Machine-learning estimates, not calculations

When a nearest-neighbor pair of a Co_i interstitial and magnesium in place of one zinc atom in wurtzite ZnO (space group P63mc) is calculated with estimated HSE06, the charge-conserving binding energy for Mg_Zn(0) + Co_i(+3) → Mg_Zn–Co_i(+3) is -0.06 eV.
We ran ML-HSE06 on the 1NN complex of substitutional Ti on the Ce site with F at a site normally held by O in ceria (CeO2) (space group Fm-3m) and found that its energy released by the reaction F_O(+1) + Ti_Ce(+1) → F_O–Ti_Ce(+2) is 0.23 eV.
We ran estimated HSE06 on the Be_Si substitutional defect in the first coordination shell of a single Hf atom replacing Si in α-quartz SiO2 and found that its binding energy of the 0 complex is 1.21 eV.
We ran surrogate HSE06 on O occupying one P site directly beside the Al_In substitutional defect in zinc-blende InP and found that its binding energy (positive if they attract) (Fermi level at the conduction band's bottom) is 0.25 eV.
We ran ML-predicted HSE06 on a Mo atom occupying a Sc site beside Al on the Sc site in cubic Sc2O3 (space group Ia-3) and found that its binding energy at E_F = mid-gap is 0.15 eV.
When a complex of an In vacancy and a vacancy on the Zn site in InGaZnO4 (space group P2/m) (an ordered alloy) is calculated with ML-estimated HSE06, the charge-conserving binding energy for v_In(0) + v_Zn(0) → v_In–v_Zn(0) is 1.17 eV.
We ran ML-HSE06 on N substituting for B immediately neighbouring the Zn-on-B substitution in h-BN and found that its binding energy of the neutral pair is 2.41 eV.
We ran ML-predicted HSE06 on O substituting for C with the Sb_C substitutional defect as its nearest neighbour in diamond and found that its fixed-charge binding energy for O_C(-2) + Sb_C(+1) → O_C–Sb_C(-1) is 6.21 eV.
We ran surrogate HSE06 on C at a site normally held by N immediately neighbouring a single Cr interstitial in wurtzite AlN (space group P63mc) and found that its reaction energy gain for C_N(-1) + Cr_i(0) → C_N–Cr_i(-1) is 0.5 eV.
We ran estimated HSE06 on Mg on Ga's site next to Ti on Ga's site in 3C-GaP and found that its binding energy associated with Mg_Ga(-1) + Ti_Ga(+1) → Mg_Ga–Ti_Ga(0) is 0.44 eV.
When a complex of Mo substituting for Al and substitutional Ti on the Al sublattice in α-Al2O3 is calculated with surrogate HSE06, the complex binding energy, Mo_Al(+1) + Ti_Al(+1) → Mo_Al–Ti_Al(+2) is -0.3 eV.
When the Al vacancy paired with a single Ge atom replacing La at nearest-neighbour distance in rhombohedral LaAlO3 is calculated with ML-predicted HSE06, the binding energy of the -4 complex is 0.01 eV.
When the Hf_Zn-H_i complex in zinc-blende ZnTe is calculated with ML-HSE06, the binding energy for Hf_Zn(0) + H_i(-1) → Hf_Zn–H_i(-1) is 0.41 eV.
When the Co_i-Li_i pair in silicon is calculated with ML-estimated HSE06, the binding energy, neutral complex from neutral partners is 0.27 eV.
We ran ML-predicted HSE06 on the nearest-neighbour pair of I substituting for As and Cd at a site normally held by Al in zinc-blende AlAs and found that its Fermi-level-dependent binding energy at the conduction band's bottom is 0.52 eV.
We ran estimated HSE06 on one Li atom in place of a host Ca atom with substitutional Be on the Ca site as its nearest neighbour in fluorite CaF2 and found that its stabilization energy of the pair in Be_Ca(-1) + Li_Ca(-1) → Be_Ca–Li_Ca(-2) is -0.11 eV.